Surrogate-model predictions

- monoclinic HfO2 (P21/c), Cu_i interstitial paired with interstitial fluorine: ML-estimated HSE06 defect-pair binding energy for Cu_i(-1) + F_i(-1) → Cu_i–F_i(-2) 0.22 eV
- InGaZnO4 (P2/m), Sc_Ga-Si_Ga pair, an ordered alloy: ML-HSE06 binding energy (positive if they attract) (Fermi level at the valence band's top) 0.13 eV
- diamond cubic Si (Fd-3m), 1NN complex of substitutional C on the Si site with Ag occupying one Si site: ML-estimated HSE06 binding energy with the Fermi level at the conduction band's bottom 0.89 eV
- β-Ga2O3, nitrogen on the oxygen site beside substitutional carbon on the gallium sublattice: surrogate HSE06 binding energy (positive if they attract) (C_Ga(+1) + N_O(+4) → C_Ga–N_O(+5)) 1.01 eV
- C (Fd-3m), nearest-neighbor pair of a F interstitial and Ti replacing a C atom: ML-estimated HSE06 stabilization energy of the pair in Ti_C(0) + F_i(-1) → Ti_C–F_i(-1) 0.89 eV
- diamond-cubic Ge, nearest-neighbor pair of an extra, interstitial Li atom and P replacing a Ge atom: estimated HSE06 binding energy of the +2 complex -0.38 eV